Rough figures, taken from calculations and perturbed at random

A complex of a H_i interstitial and an extra, interstitial O atom in corundum (Al2O3) was studied in approximate HSE06, where its equilibrium binding energy at mid-gap equals 1.7 eV.

Within approximate HSE06, the first-neighbour pair formed by a single Au atom replacing Si and Sb on the Si sublattice in silicon is found to have a defect-pair binding energy for Au_Si(0) + Sb_Si(+1) → Au_Si–Sb_Si(+1) of 0.45 eV.

Substitutional S on the N site next to P on the N sublattice in wurtzite GaN was studied in approximate HSE06, where its neutral complex dissociation energy equals -0.08 eV.

Cl on O's site next to F on O's site in B4 ZnO was studied in approximate HSE06, where its binding energy at E_F = mid-gap equals -0.37 eV.

Within approximate HSE06, substitutional Zr on the Si sublattice beside C at an O site in α-quartz SiO2 (remark: C_O–Zr_Si(+2) may not be converged) is found to have a fixed-charge binding energy for C_O(+2) + Zr_Si(0) → C_O–Zr_Si(+2) of 1.49 eV.

Ca occupying one Y site in the first coordination shell of one H atom in an interstitial position in bixbyite Y2O3 was studied in approximate HSE06, where its binding energy (positive if they attract) (Ca_Y(0) + H_i(+1) → Ca_Y–H_i(+1)) equals 0.11 eV.

Within approximate HSE06, Ga on Mg's site next to N on O's site in rock-salt MgO is found to have a binding energy (positive if they attract) (Ga_Mg(-1) + N_O(-1) → Ga_Mg–N_O(-2)) of -0.26 eV.

Within approximate HSE06, the Lu-on-Hf substitution adjacent to the O vacancy in monoclinic HfO2 in P21/c is found to have a binding energy at E_F = mid-gap of 1.13 eV.

Within approximate HSE06, a complex of Hf replacing an In atom and a H interstitial in crystalline InGaZnO4, with Ga and Zn ordered in rows is found to have a binding energy (Fermi level at mid-gap) of 0.14 eV.

Within approximate HSE06, N occupying one S site directly beside a single Mo atom replacing W in bulk 2H-WS2 is found to have a complex binding energy for total charge 0 of -0.28 eV.

A complex of Sr at a La site and Sr substituting for La in rhombohedral LaAlO3 was studied in approximate HSE06 (remark: the host may rearrange around Sr_La–Sr_La(+1)), where its binding energy (positive if they attract) (Fermi level at the valence band's top) equals 0.45 eV.

Within approximate HSE06, a lithium atom at an interstitial site beside a germanium vacancy in diamond-cubic Ge in Fd-3m (remark: the atom fills the vacancy) is found to have a binding energy of the complex formed via v_Ge(-1) + Li_i(+1) → v_Ge–Li_i(0) of 0.62 eV.

Within approximate HSE06, the B_Ge substitutional defect and B substituting for Ge side by side in SiGe, ordered as zinc blende (the real alloy is random) is found to have a binding energy (positive if they attract) (between neutral defects) of -0.16 eV.

The S_P substitutional defect with Si substituting for In as its nearest neighbour in zinc-blende InP was studied in approximate HSE06, where its binding energy (Fermi level at mid-gap) equals -0.48 eV.

A B atom occupying a Si site next to an Y atom occupying a Hf site in hafnon (HfSiO4) was studied in approximate HSE06, where its defect-pair binding energy for B_Si(-1) + Y_Hf(-1) → B_Si–Y_Hf(-2) equals 0.09 eV.

Within approximate HSE06, a nearest-neighbor pair of Ta on the Mo site and F substituting for S in bulk 2H-MoS2 is found to have a binding energy, neutral complex from neutral partners of 0.65 eV.